Estimates, from a fitted model

Sample: LiPSe₂. Known ML-estimated band gap: 1.51 electron-volts.